A machine-learned model estimated all of the following values to approximate the stated functional; they are not calculations or measurements. Some random noise has been added.

Turning to an extra Sc atom between lattice sites at the Si(111) face beneath a layer of ZrW₂ (remark: an idealized interface), the estimated r²SCAN segregation energy (minimum dopant energy over interface sites minus its energy within the semiconductor) amounts to -1.2 eV.
Estimated binding energy (positive if they attract) (between neutral defects) for the Cd_{Si}-In_{Si} associate in Si (estimated HSE): 0.4 eV.
The value we adopt for the estimated HSE pair binding energy (neutral pair from neutral constituents, energy released on pairing) of F on Si's site next to interstitial vanadium in diamond cubic Si (Fd-3m) is about 2.9 eV.
Density functional theory with estimated HSE puts the binding energy (positive if they attract) (between neutral defects) for the Coᵢ–Cuᵢ center in orthorhombic HfO₂ (Pca2₁) at about 0.6 eV.
Property: work of separation (relaxed, with the impurity staying on whichever surface gives the lower energy); system: an interface holding an amount of S equivalent to 0.43 ML between Ir(111) and tetragonal zirconia-type ZrO₂(101) (remark: not checked against measurements); estimated r²SCAN value: 0.06 J m-2.
